Neural-network predictions for real and hypothetical materials (not first-principles results):

| formula | space group | system | method | remark | transition level above valence band (+1/0) [eV] |
|---|---|---|---|---|---|
| triclinic Ga3AlO6 | P-1 | O-site Cl | ML-HSE06 | further charges may be stable | 4.64 |